ZrRu(100) [Pm-3m] on top of PdHg(101) [P4/mmm], fit 2 | ML-r2SCAN+rVV10 (remark: this method failed a lab check) | work of interfacial separation 3.18 J/m2
V2AlC(0001) [P63/mmc] on top of YSi(001) [Cmcm], fit 4 | ML-r2SCAN+rVV10 (remark: this method failed a lab check) | work of interfacial separation 3.18 J/m2